Rough figures, taken from calculations and perturbed at random

Compound & Symmetry & System & Functional & Remark & Result \\
\hline
CaF2 & Fm-3m & extra H atom between lattice sites adjacent to the La-on-Ca substitution & approximate HSE06 & the host may rearrange around La_Ca–H_i(-1) & fixed-charge binding energy for La_Ca(0) + H_i(-1) → La_Ca–H_i(-1) 0.84 eV \\
α-quartz SiO2 & - & Al_Si-N_O pair & approximate HSE06 & - & neutral binding energy 1.32 eV \\